| compound | space group | system | method | remark | formation energy with the Fermi level at midgap [eV] |
|---|---|---|---|---|---|
| tetragonal CaGeTe$_{2}$ | P4/mmm | point defect $\mathrm{Sb_{Te}}$, in the growth that favours it most | ML-r2SCAN+rVV10 with HSE06 band edges | further charges may be stable | 0.45 |